ML-r²SCAN+rVV10 gives amorphous Al44Si30Ba26 oxide (remark: a learned potential made the glass) a gravimetric density of 3.5 g/cm3. ML-r²SCAN+rVV10 gives amorphous silicon calcium oxynitride (Ca/(Si+Ca) = 0.1, N/(N+O) = 0.51) (remark: a learned potential made the glass) a gravimetric density of 2.8 g/cm3. ML-r²SCAN+rVV10 gives amorphous Si50B24Ca23Mg3 oxide (remark: a learned potential made the glass) a gravimetric density of 2.5 g/cm3. ML-r²SCAN+rVV10 predicts that amorphous Si0.55B0.26Mg0.19O1.68 (remark: a learned potential made the glass) has a gravimetric density of 2.3 g/cm3. ML-r²SCAN+rVV10 predicts that amorphous Se0.85Ge0.09Sb0.06 (remark: a learned potential made the glass) has a gravimetric density of 4.4 g/cm3. ML-r²SCAN+rVV10 gives amorphous In56Zn39Zr5 oxide (remark: a learned potential made the glass) a gravimetric density of 6.4 g/cm3. ML-r2SCAN predicts that amorphous Fe0.54Te0.35Y0.11 (remark: a learned potential made the glass) has a gravimetric density of 6.5 g/cm3. ML-r2SCAN gives amorphous Ni0.75Ta0.13W0.12 (remark: a learned potential made the glass) a gravimetric density of 12.3 g/cm3. ML-r²SCAN+rVV10 predicts that amorphous Li32As34Te34 (remark: a learned potential made the glass) has a gravimetric density of 4.7 g/cm3. ML-r²SCAN+rVV10 predicts that amorphous La40Hf33Zr27 oxide (remark: a learned potential made the glass) has a gravimetric density of 7.0 g/cm3. ML-r2SCAN predicts that amorphous Fe0.53Co0.32Zr0.09Hf0.06 (remark: a learned potential made the glass) has a gravimetric density of 8.5 g/cm3. ML-r²SCAN+rVV10 gives amorphous Ti0.57Al0.28Nb0.15O1.94 (remark: a learned potential made the glass) a gravimetric density of 3.9 g/cm3. ML-r²SCAN+rVV10 gives amorphous phosphorus boron oxynitride (B/(P+B) = 0.45, N/(N+O) = 0.06) (remark: a learned potential made the glass) a gravimetric density of 2.4 g/cm3. ML-r²SCAN+rVV10 predicts that amorphous Ga39Si4Se45Te12 (remark: a learned potential made the glass) has a gravimetric density of 4.8 g/cm3. ML-r²SCAN+rVV10 gives amorphous Sn0.44In0.34Zn0.11Al0.11O1.66 (remark: a learned potential made the glass) a gravimetric density of 6.3 g/cm3. ML-r²SCAN+rVV10 gives amorphous Ga0.4In0.35Zn0.19Zr0.06O1.44 (remark: a learned potential made the glass) a gravimetric density of 5.9 g/cm3. ML-r²SCAN+rVV10 gives amorphous Se0.71Sb0.18S0.11 (remark: a learned potential made the glass) a gravimetric density of 4.5 g/cm3. ML-r²SCAN+rVV10 predicts that amorphous Hf74Lu26 oxynitride with 50% N (remark: a learned potential made the glass) has a gravimetric density of 10.0 g/cm3. ML-r2SCAN predicts that amorphous Co84Pd6B10 (remark: a learned potential made the glass) has a gravimetric density of 8.8 g/cm3. ML-r²SCAN+rVV10 predicts that amorphous Se0.7Te0.16Ge0.14 (remark: a learned potential made the glass) has a gravimetric density of 4.5 g/cm3. ML-r²SCAN+rVV10 gives amorphous Te0.33Ti0.25La0.23Bi0.19O1.79 (remark: a learned potential made the glass) a gravimetric density of 5.9 g/cm3. ML-r²SCAN+rVV10 predicts that amorphous Ta13Sb12Se57Te18 (remark: a learned potential made the glass) has a gravimetric density of 5.7 g/cm3. ML-r²SCAN+rVV10 gives amorphous phosphorus silicon oxynitride (Si/(P+Si) = 0.45, N/(N+O) = 0.47) (remark: a learned potential made the glass) a gravimetric density of 2.8 g/cm3. ML-r²SCAN+rVV10 predicts that amorphous Sn0.51In0.43W0.06O1.85 (remark: a learned potential made the glass) has a gravimetric density of 6.8 g/cm3.